According to ML-r2SCAN+rVV10, NaLiAl2Te4 [P2] (at 300 K) has an isotopically pure lattice thermal conductivity of 1.7 W/mK.

At the ML-DFT (r2SCAN) level, the Y<sub>7</sub>ScSi<sub>16</sub>Rh<sub>16</sub>(105) surface [I4/mmm] shows a work function φ of 4.1 eV.

According to ML-r2SCAN+rVV10, Cr(110) on CaMoO4(112) (scheelite structure) (remark: this method failed a lab check) has an interfacial cleavage energy of 1.7 J m-2.

At the ML-r2SCAN+rVV10 level, Sn<sub>2</sub>TeS<sub>6</sub> [R-3] shows a hole mass of 1.1 m₀.

At the ML-r2SCAN+rVV10 level, the Ni<sub>12</sub>H<sub>10</sub>(001) surface [P2<sub>1</sub>/c] shows a surface energy of 1.5 J m-2.

At the ML-r2SCAN with HSE06's shift level, amorphous 37ZrO<sub>2</sub>·32MgO·31HfO<sub>2</sub> (remark: a learned potential made the glass; this method failed a lab check) shows a predicted Tauc bandgap E<sub>g</sub> of 5.4 eV.

At the ML-DFT (r2SCAN) level, the Zr<sub>9</sub>Al<sub>3</sub>Si<sub>2</sub>(100) surface [I4/mcm] shows a surface energy of 1.9 J m-2.

According to ML-r2SCAN+U+rVV10 and HSE06, LiAgNpBr<sub>6</sub> [P-31c] has an ε<sub>∞</sub> of 3.9.

According to ML-DFT (r2SCAN), Sc<sub>3</sub>TiNb<sub>5</sub>Zn<sub>3</sub>Ga<sub>2</sub>Sn<sub>2</sub> [P-4m2] has a predicted band gap of 0.0 eV.

At the ML-DFT (r2SCAN) level, Ba<sub>2</sub>CaTi<sub>3</sub>O<sub>9</sub> [Fmm2] shows an average electron effective mass of 0.9 m₀.

According to ML-DFT (r2SCAN), TlNa3P4O12·4H2O [Imm2] has a predicted band gap of 5.1 eV.

According to ML-DFT (r2SCAN), NdNpO<sub>4</sub> [I4<sub>1</sub>/amd] has a formation energy per atom of -3.6 eV/atom.

According to ML-r2SCAN+rVV10, the TiSi<sub>2</sub> (010) (C49 type)–Fe (110) interface (remark: this method failed a lab check) has an interfacial cleavage energy of 3.9 J m-2.

At the ML-HSE06 + spin-orbit coupling level, Si0.125Ge0.875/Hg0.375Zn0.625S on Ge(110) (remark: this method failed a lab check) shows a conduction band step from Si<sub>0.125</sub>Ge<sub>0.875</sub> to Hg<sub>0.375</sub>Zn<sub>0.625</sub>S of -0.5 eV.

At the ML-DFT (r2SCAN) level, SrAu<sub>2</sub>F<sub>8</sub> [I-4] shows an average electron effective mass of 11 m₀.

According to ML-r2SCAN+rVV10, a single silicon impurity atom in C [P6<sub>3</sub>/mmc] has an impurity solution energy relative to its pure element of 4.6 eV.

At the ML-hybrid DFT (HSE06) level, a tellurium vacancy (V<sub>Te</sub>) in ordered AgAlSe<sub>1.5</sub>Te<sub>0.5</sub> [P-1] (remark: further charges may be stable) shows an ε(0/−) − E<sub>v</sub> of 1.5 eV.

According to an ML model of a dielectric-dependent hybrid + spin-orbit coupling, the AgNbO<sub>3</sub>–LaGaO<sub>3</sub> heterointerface on SrHfO<sub>3</sub>(001) (remark: this method failed a lab check) has a conduction band step from AgNbO<sub>3</sub> to LaGaO<sub>3</sub> of 2.3 eV.

At the ML-HSE06 + spin-orbit coupling level, the In<sub>0.125</sub>Al<sub>0.3125</sub>Ga<sub>0.5625</sub>As–GaAs heterointerface on GaAs(110) (remark: this method failed a lab check) shows a valence band step from GaAs to In<sub>0.125</sub>Al<sub>0.3125</sub>Ga<sub>0.5625</sub>As of -0.1 eV.

According to ML-r2SCAN+rVV10, C<sub>5</sub>H<sub>4</sub>O<sub>3</sub>N<sub>2</sub> [Cmc2<sub>1</sub>] has a hole mass of 6 m₀.

At the ML-r2SCAN+rVV10 level, CdBeO<sub>2</sub> [P2<sub>1</sub>/c] shows a compression modulus of 146 GPa.

At the ML-DFT (r2SCAN) level, CsNaMg2Si4O10F2 [C2/m] (remark: without LO-TO splitting) shows a highest Γ-point phonon frequency of 1121 cm^-1.

At the ML-r2SCAN and r2SCAN+rVV10 level, InAs<sub>2</sub>S<sub>4</sub>Br [C2/m] shows an ε<sub>∞</sub> of 9.

At the ML-DFT (r2SCAN) level, ordered AlSb<sub>0.5</sub>P<sub>0.5</sub> [I-42d] (remark: without LO-TO splitting) shows a highest Γ-point phonon frequency of 424 cm^-1.

According to ML-DFT (r2SCAN), the La<sub>2</sub>GaN<sub>3</sub>(31-1) surface [C2/c] (from the bulk band edges) has an ionization potential (IP) of 3.7 eV.

According to ML-HSE06 + spin-orbit coupling, the In<sub>0.8125</sub>Ga<sub>0.1875</sub>As–AlAs<sub>0.5</sub>Sb<sub>0.5</sub> heterointerface on Al<sub>0.3125</sub>Ga<sub>0.6875</sub>As(001) (remark: this method failed a lab check) has a valence band step from AlAs<sub>0.5</sub>Sb<sub>0.5</sub> to In<sub>0.8125</sub>Ga<sub>0.1875</sub>As of 0.1 eV.

According to ML-RPBE, the La<sub>2</sub>TbTiO<sub>6</sub>(112) surface [Pmc2<sub>1</sub>] has a ΔE<sub>ads</sub>(OH) at the RPBE level of -2.1 eV.

According to ML-r2SCAN with HSE06 band edges, hydrogen at an interstitial site (H<sub>i</sub>) in Sc<sub>2</sub>O<sub>3</sub> [P-42<sub>1</sub>c] (remark: further charges may be stable) has an ε(+/0) − E<sub>v</sub> of 3.9 eV.

According to ML-HSE06 + spin-orbit coupling, Si0.28125Ge0.71875/Ge0.875Sn0.125 on Ge(001) (remark: this method failed a lab check) has a valence band step from Ge<sub>0.875</sub>Sn<sub>0.125</sub> to Si<sub>0.28125</sub>Ge<sub>0.71875</sub> of -0.4 eV.

According to ML-HSE06 on a learned potential's paths, Bi migration by the vacancy mechanism in Bi3RhO7 [Cmcm] (charge: 3, path: the easiest) has a migration energy ΔE<sub>m</sub> of 1.7 eV.

At the ML-r2SCAN+rVV10 with HSE06 band edges level, a barium vacancy (V<sub>Ba</sub>) in Ba<sub>2</sub>SnS<sub>4</sub> [Ama2] (at the allowed chemical potentials that minimize its formation energy) (remark: further charges may be stable) shows a formation energy for E<sub>F</sub> in the middle of the band gap of 1.0 eV.

At the ML-r2SCAN+rVV10 level, amorphous 65.6SiO<sub>2</sub>·28.6ZrO<sub>2</sub>·5.8Al<sub>2</sub>O<sub>3</sub> (remark: a learned potential made the glass) shows a density of 3.1 g/cm3.